# Properties predicted by machine learning for known or invented materials (not simulated directly)

compound; space group; system; theory; remark; result
rhombohedral CsLaSeS; R3m; -; ML-r²SCAN + SOC; -; r2SCAN band gap with spin-orbit coupling 2.51 eV
Cu2MnHfS4; I-42m; Hf vacancy, in the growth that favours it most; ML-r²SCAN with HSE06 band edges; further charges may be stable; E_form at the VBM (q = -1) 3.56 eV
tetragonal Mg₅TeSe₄; I4/m; -; ML-r²SCAN+rVV10; -; effective electron mass in the c direction 0.265 m_e
NaInBr4; P21; -; ML-r²SCAN+rVV10 shifted to the HSE06 gap; -; reciprocal dispersive power 23.3